N-doped Ni at 550 K by ML-r²SCAN -> free energy of segregation to grain boundaries -0.87 eV
β-Al1.25In0.5Ga0.25O3/β-Al0.5Ga1.5O3 on β-In0.25Sc1.75O3(001) by an ML model of a dielectric-dependent hybrid with spin–orbit coupling (remark: this method failed a lab check) -> hole barrier from the first layer into the second -0.22 eV
amorphous Ni0.5Co0.44Bi0.06 by ML-r²SCAN (remark: a learned potential made the glass) -> formation energy 0.14 eV/atom
SrPS3 (2L) by ML-r²SCAN+rVV10 (remark: this method failed a lab check) -> work of separation 0.230 J/m²
α-chromium, dilute limit of Si doping by ML-r²SCAN -> heat of solution from its element -0.51 eV
barium manganese tungstate (space group Fm-3m, cubic) by ML-r²SCAN+U -> bulk modulus 134 GPa
interface between Sb(0001) and Ca-terminated orthorhombic perovskite-structured CaSnO3(010) by ML-r²SCAN+rVV10 (remark: this method failed a lab check) -> work of separation 0.38 J/m²
MgBr2 (2L) by ML-r²SCAN+rVV10 (remark: this method failed a lab check) -> work of separation 0.175 J/m²